Estimates from a network trained on simulations for possibly hypothetical materials (not simulated directly).

When glassy Ge₀.₁₃Sb₀.₂₁Se₀.₄₁S₀.₂₅ is calculated with ML-r2SCAN+rVV10 (remark: a learned potential made the glass), the mass density (ρ) is 4.25 g/cm³.
When LaInO₃ in Pna2₁ is calculated with ML-HSE06, the ion-clamped dielectric constant is 4.20.